Estimated by a model fitted to DFT

| crystal | theory | remark | ideal work of separation [J m-2] |
|---|---|---|---|
| Im-3m lithium (111)/Fm-3m calcium (111) interface | ML-estimated r2SCAN+rVV10 | - | 0.91 |
| Cmcm hafnium digermanide (010)/Fm-3m ThGe (100) interface | ML-estimated r2SCAN+rVV10 | - | 2.04 |
| Pm-3m YAg (110)/P-3m1 zirconium disulfide (0001) interface | ML-estimated r2SCAN+rVV10 | this method failed a lab check: work of separation | 1.76 |
| R-3m NaRhO2 (10-14)/I4/mcm KInTe2 (211) interface | ML-estimated r2SCAN+rVV10 | - | 0.87 |
| P63/mmc Zr(0001) on P4/mbm Hf3Si2(110) | ML-estimated r2SCAN+rVV10 | - | 3.94 |
| Pmn21 Te2SO7 (010)/P4/nmm BaHfN2 (001) interface | ML-estimated r2SCAN+rVV10 | - | 0.46 |
| Pm-3n W(110) on Pm-3m LuMg(110) | ML-estimated r2SCAN+rVV10 | - | 3.73 |
| F-43m ScAuSn (110)/Pnma yttrium scandate (001) interface | ML-estimated r2SCAN+rVV10 | - | 1.66 |
| P63/mmc Ta2AlC (0001)/P63/mmc titanium silicon carbide (0001) interface | ML-estimated r2SCAN+rVV10 | - | 6.09 |
| R-3c tellurium trioxide (01-12)/P63/mmc copper scandium oxide (11-20) interface | ML-estimated r2SCAN+rVV10 | - | 1.99 |
| I4/mmm NbGa3 (101)/Fm-3m palladium (111) interface | ML-estimated r2SCAN+rVV10 | - | 4 |
| P63/mmc thulium (0001)/R-3m barium hexafluorotitanate (11-20) interface | ML-estimated r2SCAN+rVV10 | this method failed a lab check: work of separation | 2.35 |